Surrogate-model predictions

| compound | symmetry | case | theory | result |
|---|---|---|---|---|
| α-Al2O3 | R-3c, no. 167 | Re substitutional on Al neighboring a Zn substitutional on Al | ML-predicted HSE06 | binding energy Eb (neutral defects, energy cost of separating the pair) 4.28 eV |
| 4H-SiC | - | Pt substitutional on Si neighboring a S substitutional on C | ML-HSE06 | binding energy Eb (EF = Ev + Eg/2, energy cost of separating the pair) 1.89 eV |
| Si-I | - | substitutional Bi atom neighboring interstitial Na | ML-predicted HSE06 | binding energy Eb (neutral defects, energy cost of separating the pair) 0.18 eV |
| wurtzite GaN | P63mc | Ag on Ga's site next to Be on Ga's site | ML-HSE06 | binding energy Eb (Ag_Ga⁰ + Be_Ga⁰ ⇌ (Ag_Ga-Be_Ga)⁰, energy cost of separating the pair) 0.71 eV |
| monoclinic Ga2O3 | - | B substitutional on Ga neighboring interstitial C | surrogate HSE06 | binding energy Eb (B_Ga⁺ + C_i²⁺ ⇌ (B_Ga-C_i)³⁺, energy cost of separating the pair) 1.32 eV |
| bixbyite In2O3 | - | Ga substitutional on In neighboring a Sr substitutional on In | surrogate HSE06 | binding energy Eb (neutral defects, energy cost of separating the pair) 0.5 eV |
| m-HfO2 | - | I substitutional on O neighboring a native O interstitial | surrogate HSE06 | binding energy Eb (Fermi level at the host's own trapped hole's level, energy cost of separating the pair) 0.13 eV |
| zinc-blende GaAs | F-43m, no. 216 | F substitutional on As neighboring interstitial Li | estimated HSE06 | binding energy Eb (neutral defects, energy cost of separating the pair) 0.67 eV |
| wurtzite BeO | P63mc, no. 186 | Cd substitutional on Be neighboring a Cu substitutional on Be | ML-predicted HSE06 | binding energy Eb (Cd_Be⁰ + Cu_Be⁰ ⇌ (Cd_Be-Cu_Be)⁰, energy cost of separating the pair) 0.22 eV |
| zinc-blende InP | F-43m | Mg on In's site next to Ta on In's site | estimated HSE06 | binding energy Eb (neutral defects, energy cost of separating the pair) 1.51 eV |
| monoclinic ZrO2 | P21/c, no. 14 | Mn substitutional on Zr neighboring a native Zr interstitial | ML-estimated HSE06 | binding energy Eb (Mn_Zr⁰ + Zr_i⁴⁺ ⇌ (Mn_Zr-Zr_i)⁴⁺, energy cost of separating the pair) 0.77 eV |
| CaF2 | Fm-3m | Mo on Ca's site next to interstitial Cu | estimated HSE06 | binding energy Eb (Mo_Ca⁰ + Cu_i⁰ ⇌ (Mo_Ca-Cu_i)⁰, energy cost of separating the pair) 1.51 eV |
| zinc-blende Si0.5Ge0.5 | - | Ga substitutional on Ge neighboring a vanadium substitutional on Si, an ordered alloy | surrogate HSE06 | binding energy Eb (Ga_Ge⁻ + vanadium_Si⁺ ⇌ (Ga_Ge-vanadium_Si)⁰, energy cost of separating the pair) 0.57 eV |
| 2H-MoS2 | P63/mmc, no. 194 | La substitutional on Mo neighboring a Ta substitutional on Mo | estimated HSE06 | binding energy Eb (La_Mo⁻ + Ta_Mo⁻ ⇌ (La_Mo-Ta_Mo)²⁻, energy cost of separating the pair) -0.48 eV |
| zircon (ZrSiO4) | - | Al substitutional on Si neighboring a Nb substitutional on Zr | ML-predicted HSE06 | binding energy Eb (neutral defects, energy cost of separating the pair) 3.74 eV |
| tetragonal SrTiO3 | I4/mcm | P on Sr's site next to Zn on Sr's site | ML-predicted HSE06 | binding energy Eb (neutral defects, energy cost of separating the pair) 0.31 eV |
| CuAu-I ordered InGaAs2 | P-4m2 | B on Ga's site next to Na on In's site, an ordered alloy | surrogate HSE06 | binding energy Eb (EF = Ev + Eg/2, energy cost of separating the pair) 0.1 eV |
| 2H-WSe2 | P63/mmc, no. 194 | Mg substitutional on W neighboring interstitial F | ML-predicted HSE06 | binding energy Eb (EF = Ev + Eg/2, energy cost of separating the pair) 0.29 eV |
| cuprite (Cu2O) | - | Ca substitutional on Cu neighboring a La substitutional on Cu | ML-predicted HSE06 | binding energy Eb (n-type limit, EF = Ec, energy cost of separating the pair) 0.09 eV |
| ceria (CeO2) | - | I substitutional on O neighboring an In substitutional on Ce | surrogate HSE06 | binding energy Eb (I_O⁵⁺ + In_Ce⁺ ⇌ (I_O-In_Ce)⁶⁺, energy cost of separating the pair) 1.65 eV |
| zinc-blende BAs | - | Zn substitutional on B neighboring interstitial C | ML-estimated HSE06 | binding energy Eb (neutral defects, energy cost of separating the pair) 0.52 eV |
| rock-salt MgO | - | Sc substitutional on Mg neighboring interstitial H | ML-estimated HSE06 | binding energy Eb (n-type limit, EF = Ec, energy cost of separating the pair) 0.86 eV |
| HfZrO4 | Pc | Sc on Hf's site next to interstitial Na, an ordered alloy | ML-predicted HSE06 | binding energy Eb (Sc_Hf⁻ + Na_i⁻ ⇌ (Sc_Hf-Na_i)²⁻, energy cost of separating the pair) 0.12 eV |
| A-La2O3 | - | Ca substitutional on La neighboring a Sr substitutional on La | ML-estimated HSE06 | binding energy Eb (Ca_La⁰ + Sr_La⁰ ⇌ (Ca_La-Sr_La)⁰, energy cost of separating the pair) 0.66 eV |